ML-r²SCAN+U predicts that triclinic MgZn6P12C24 (#1) has an estimated band-gap energy of 0.89 eV.
ML-HSE06 predicts that Ca on the Zn site (Ca_Zn) in tetragonal Ca2ZnAs2 (#139) (remark: further charges may be stable) has a (+1/0) defect level above the top of the valence band of 0.01 eV.
ML-r²SCAN predicts that Ti5Si3 on GaAs (001) has a γ_int of 0.53 J m-2.
ML-r²SCAN+rVV10 gives the (0001) face of rhombohedral WNi3P12 (#148) a vacuum work function of 4.88 eV.
ML-r²SCAN gives the Ni_Al + Al_Ni antisite pair in τ-Ni21Al2B6 (charge: 0) a swap energy ΔE_swap for two nearby atoms of 1.04 eV.
ML-r²SCAN gives the (101) face of orthorhombic KNiF5 (#19) (from the bulk band edges) an ionisation energy of 9.00 eV.
ML-r²SCAN+rVV10 with HSE06 band edges gives monolayer WSSe (Se side down) on a HfN (100) electrode (remark: this method failed a lab check) an electron barrier height of 0.36 eV.
ML-HSE06+SOC predicts that In0.5Al0.125Ga0.375As/In0.6875Ga0.3125As on InP(001) (remark: this method failed a lab check) has a barrier height for electrons going from In0.5Al0.125Ga0.375As to In0.6875Ga0.3125As of -0.23 eV.
ML-r²SCAN+rVV10 with HSE06 band edges gives CuGaSe2 (110) [I-42d] covered by Al5C3N (0001) [P63/mmc] a barrier height for holes going from Al5C3N to CuGaSe2 of -0.24 eV.
ML-r²SCAN predicts that the (102) face of tetragonal C2H2CaO4 (#96) has an ionisation energy of 6.30 eV.
ML-r²SCAN predicts that amorphous B72Si28 oxide (remark: a learned potential made the glass) has a low-frequency dielectric constant of 3.64.
ML-r²SCAN predicts that tetragonal Ni5AgZn4 (#123) has an estimated band-gap energy of 0.00 eV.
an ML model of a learned potential predicts that amorphous 60Y2O3-32Sc2O3-8Ga2O3 (mol%) has a density (d) of 4.57 g/cc.
ML-r²SCAN+rVV10 gives the (10-2) surface of SrGeSiS4 (P21/m) (from the bulk band edges) an ionisation energy of 5.64 eV.
ML-r²SCAN predicts that rhombohedral Sr2PbO4 (#160) has a B0 of 93 GPa.
ML-r²SCAN gives the (10-10) face of hexagonal Sc12Zn6In3BSb2 (#194) a vacuum work function of 3.91 eV.
ML-r²SCAN+rVV10 predicts that C20H24N2O6S2 (P-1) has an estimated band-gap energy of 3.17 eV.
ML-r²SCAN predicts that monoclinic Ba2SnTeO6 (#14) has an ε(0) of 27.9.
ML-r²SCAN predicts that amorphous SiO2/HfO2 with a mixed-oxide dipole layer (75% Yb, 25% Nd) (remark: a learned potential made the glass; this method failed a lab check; the HfO2 is largely crystalline) has a shift in threshold voltage of -0.349 V.
ML-r²SCAN predicts that Ti2ZrN3 (Immm) has a ρ(300 K) of 22.0 μΩ-cm.
ML-RPBE predicts that the (110) face of cubic V3Sn (#223) has a CH3 adsorption energy (RPBE) of -0.11 eV.
ML-r²SCAN+rVV10 gives the (32-51) face of rhombohedral Rb4MgCl6 (#167) a specific surface energy of 0.30 J m-2.
ML-r²SCAN+rVV10 with HSE06 band edges gives a Cd self-interstitial (Cd_i) in orthorhombic Y2Cd2HgS6 (#25) (remark: further charges may be stable) a (+1/0) defect level above the top of the valence band of 1.95 eV.
ML-HSE06 predicts that the (130) face of tetragonal BiSn4PTe4 (#79) (from the bulk band edges) has an ionisation energy of 4.28 eV.
ML-r²SCAN gives the (100) surface of TbAsSe (Pnma) a ΔE_NH3* (r2SCAN) of -1.07 eV.
ML-r²SCAN gives Cs2Cu3O8Fe4 (C2) a B0 of 42.2 GPa.
ML-r²SCAN+rVV10 with HSE06 band edges predicts that F-43m CdS(110) on R-3m Bi2Se3(0001) has a barrier height for holes going from CdS to Bi2Se3 of -0.47 eV.
ML-r²SCAN predicts that orthorhombic La2CoB8Os4W5 (#44) has an estimated band-gap energy of 0.00 eV.
ML-r²SCAN+rVV10 gives tetragonal PrTeCl (#129) (remark: 4f levels left out) an estimated band-gap energy of 0.70 eV.
ML-r²SCAN gives the N_C + C_N antisite pair in monoclinic C5H3ClCuN2O2 (#7) (charge: 0) a swap energy ΔE_swap for two nearby atoms of 0.64 eV.
ML-r²SCAN+rVV10 gives Sr4ScTe5 (I4/m) a B0 of 41.3 GPa.
ML-r²SCAN predicts that Ho6Sc11Sn9Ir4Rh3 (P63/mmc) has a ρ(300 K) of 118 μΩ-cm.